Mg2Si (space group Fm-3m), Sb on Si's site by ML-HSE06 (remark: further charges may be stable) → transition level above valence band (+1/0) 0.6 eV
YPd3 on 4H-SiC(000-1) by ML-r²SCAN with HSE06 band edges (remark: this method failed a lab check) → electron barrier 1.5 eV
Zn₂₄.₇Y₂₂.₈O₃₉.₃N₁₃.₁ glass by ML-r2SCAN (remark: a learned potential made the glass) → static dielectric constant 18
TiAl(101)/YF₃(010) stack by ML-r²SCAN+rVV10 with HSE06 band edges → electron barrier 3.1 eV
Co2 Nb2 Y1 (space group I4/mmm, tetragonal) by ML-r2SCAN → plasma frequency 4.0 eV
PtGa (space group P213), neutral Pt vacancy, Pt-rich by ML-r2SCAN → defect formation energy 1.2 eV
N8 Ta1 Ti7 (space group Fm-3m, cubic), N vacancy diffusion, path: the easiest by ML-r²SCAN on a learned potential's paths → migration barrier 3.3 eV
copper-niobium glass (74 at.% Cu and 26 at.% Nb) by ML-r2SCAN (remark: a learned potential made the glass; the modulus is about 15% above a fully relaxed glass's) → Young's modulus 104 GPa
Ba2 Ga2 O5 (space group Imma, orthorhombic) by ML-HSE06 → electronic permittivity 3.8
monolayer SnS in contact with IrO₂(110) by ML-r²SCAN+rVV10 with HSE06 band edges (remark: this method failed a lab check) → electron barrier 1.1 eV
Mo4CuGaC2 (space group P-6m2) by ML-r2SCAN → plasma frequency 4.4 eV
Au5 Ir2 La4 (space group P2/m, monoclinic) by ML-r2SCAN → shear modulus 23 GPa
Fe16 Hf15 Os1 (space group Cm, monoclinic) by ML-PBEsol → predicted band gap 0.0 eV
cubic SiGe(110)/cubic InP(100) stack by ML-r²SCAN+rVV10 (remark: this method failed a lab check) → work of separation 1.9 J/m²
As2 Ge1 Si1 (space group R3m, rhombohedral), (0001) slab by ML-r²SCAN+rVV10 → surface energy 0.1 J/m²
Si₀.₆N₀.₄:H glass (15 at.% H, mass density 2.304 g cm⁻³) by ML-r²SCAN+rVV10 (remark: a learned potential made the glass) → Young's modulus 126 GPa
Ba1 In1 K1 O4 Zn1 (space group I-4, tetragonal) by ML-HSE06 → electronic permittivity 3.5
Cl1 Li3 O1 (space group P6₃/mmc, hexagonal), Li self-interstitial by ML-DD-RSH-CAM (remark: further charges may be stable) → transition level above valence band (0/-1) 7.6 eV
Co6 Mo1 Si3 Ta2 (space group C2/c, monoclinic) by ML-r2SCAN → predicted band gap 0.0 eV
Na2 Sb1 Se4 Tl1 (space group Ama2, orthorhombic), temperature: 300 by ML-r2SCAN → mean lattice thermal conductivity with one isotope of each element at 300 K by the Boltzmann equation in r2SCAN 0.30 W/(m K)
Mn6VAgPd (space group Pma2), neutral Ag vacancy, Ag-rich by ML-r2SCAN → defect formation energy 1.4 eV
Be1 Sb1 (space group Pm-3m, cubic) by ML-r2SCAN → bulk modulus 69 GPa
Au1 Nb1 Pd6 (space group Cmmm, orthorhombic), (021) slab by ML-r2SCAN → work function 4.8 eV
C₁₃H₈Br₂O (space group Ccc2, orthorhombic), (010) slab by ML-r2SCAN → ionization potential 5.4 eV
Ir2 Sc1 Sn2 (space group Pmmn, orthorhombic) by ML-r²SCAN+rVV10 → predicted band gap 0.0 eV
ZrAs deposited on 6H-SiC(000-1) by ML-r²SCAN with HSE06 band edges (remark: this method failed a lab check) → electron barrier 1.1 eV
MoC (space group P-6m2), C and Mo on each other's sites, charge: 0 by ML-r2SCAN → energy to exchange two nearby atoms 14.2 eV
monolayer SnSe₂ in contact with Co(0001) by ML-r²SCAN+rVV10 → unrelaxed work of separation 3.3 J/m²
germanium-arsenic-sulfur glass (19 at.% Ge, 27 at.% As and 54 at.% S) by ML-r²SCAN+D3 (remark: a learned potential made the glass) → formation energy -0.2 eV/atom
Al1 As1 (space group F-43m, cubic), diffusion of interstitial Al, ion charge: 3, path: the easiest by ML-r²SCAN on a learned potential's paths → migration barrier 1.2 eV
Cu8 Mg5 Pd2 Sc10 (space group P2/m, monoclinic), (100) slab by an ML model of the study of adsorption in HSE06+D4 (starting from r²SCAN's structures) → adsorption energy of H by HSE06+D4 -1.0 eV
Al₀.₃₁₂₅Ga₀.₆₈₇₅P₀.₈₁₂₅Sb₀.₁₈₇₅/In₀.₄₃₇₅Al₀.₅₆₂₅As₀.₁₈₇₅P₀.₈₁₂₅ heterostructure, pseudomorphic on GaSb(001) by ML-HSE06+SOC (remark: this method failed a lab check) → electron barrier from the first layer into the second 0.3 eV